At the ML-r2SCAN+rVV10 level, Si-B-O-N glass (cation ratio Si:B = 74:26, N/(N+O) = 0.06) (remark: a learned potential made the glass) shows a Young's modulus of 59 GPa. According to ML-r²SCAN, crystalline Ti3HfN4 on amorphous Al2O3 with 4.5 O/nm² between them (remark: a learned potential made the glass) has a W_sep (unrelaxed) of 4.1 J/m2.